These calculated values have been blurred a little, so none is exact

{"formula": "MgO", "sg": "Fm-3m", "case": "Pt atom at an interstitial site [+2], rock-salt", "xc": "approximate HSE06", "migration barrier (in all three dimensions) [eV]": 0.91}